Estimated by a model fitted to DFT

| crystal | method | remark | work of separation [J/m²] |
|---|---|---|---|
| β-Mg2Si(110)/tetragonal MgH2(110) | ML-predicted r2SCAN+rVV10 | - | 1.09 |
| cubic Laves phase ZrW2(111)/face-centered cubic Ag(100) | ML-predicted r2SCAN+rVV10 | - | 3.18 |
| cubic K2PtCl6(100)/orthorhombic BaBr2(100) | ML-predicted r2SCAN+rVV10 | - | 0.25 |
| hexagonal SrAg5(0001)/α-Ti2Se(010) | ML-predicted r2SCAN+rVV10 | - | 1.95 |
| cubic Laves phase YNi2(111)/cubic YZn(111) | ML-predicted r2SCAN+rVV10 | - | 3.34 |
| cubic BaS(100)/cubic Na2S(110) | ML-predicted r2SCAN+rVV10 | - | 0.71 |
| CuPd(110)/CaZrO3(001) (orthorhombic perovskite type) | ML-predicted r2SCAN+rVV10 | this method failed a lab check: a work of adhesion's change between two substrates | 1.24 |
| cubic LaMg2(100)/fcc Ac(100) | ML-predicted r2SCAN+rVV10 | - | 1.49 |
| Pm-3m SrMg(110) on P42/mnm MgH2(110) | ML-predicted r2SCAN+rVV10 | this method failed a lab check: work of separation | 0.83 |
| trigonal SiTe2(0001)/tetragonal InGaSb2(100) [zincblende (110)] | ML-predicted r2SCAN+rVV10 | this method failed a lab check: work of separation | 0.24 |
| CsCl-type PrHg(110)/β′-TaRu(110) | ML-predicted r2SCAN+rVV10 | - | 2.82 |
| L12 ThRh3(110)/tetragonal Ir3Si(110) | ML-predicted r2SCAN+rVV10 | - | 4.88 |
| tetragonal Ta2Ni(110)/cubic LuPd(110) | ML-predicted r2SCAN+rVV10 | - | 3.47 |
| F-43m ZnS(110) on P-3m1 CaMg2As2(0001) | ML-predicted r2SCAN+rVV10 | - | 0.77 |
| C2/m NbTe2(20-1) on Pnma TiSi(210) | ML-predicted r2SCAN+rVV10 | - | 0.79 |
| cubic TiN(100)/tetragonal AgGaSe2(101) | ML-predicted r2SCAN+rVV10 | this method failed a lab check: work of separation | 0.7 |